Estimated by a model fitted to DFT

We ran ML-estimated HSE on substitutional Ti on the In site neighboring substitutional Cl on the O site in bixbyite indium sesquioxide in Ia3̄, no. 206 and found that its pair binding energy for Cl_O⁺¹ + Ti_In⁺¹ → (Cl_O-Ti_In)⁺² (isolated defects minus complex) is -0.38 eV.
When vanadium in an interstitial position neighboring Cu in an interstitial position in diamond cubic elemental silicon in Fd3̄m, no. 227 is calculated with ML-predicted HSE, the pair binding energy for Cuᵢ⁺¹ + vanadiumᵢ⁰ → (Cuᵢ-vanadiumᵢ)⁺¹ (isolated defects minus complex) is 0.59 eV.
We ran ML-predicted HSE on As on Ga's site next to Cd on Ga's site in wurtzite GaN in P63mc and found that its pair binding energy for neutral defects (isolated defects minus complex) is 2.64 eV.
We ran ML-estimated HSE on Br on O's site next to interstitial N in β-Ga2O3 in C2/m and found that its pair binding energy for Br_O⁺¹ + Nᵢ⁺² → (Br_O-Nᵢ)⁺³ (isolated defects minus complex) is -1.43 eV.